- Cs3POSe3 [R3m]: ML-r2SCAN+rVV10 effective mass of a hole (m*_h) 3.0 m_e
- orthorhombic MoF4 (molybdenum(IV) fluoride) [Fdd2]: ML-r²SCAN effective mass of a hole (m*_h) 14 m_e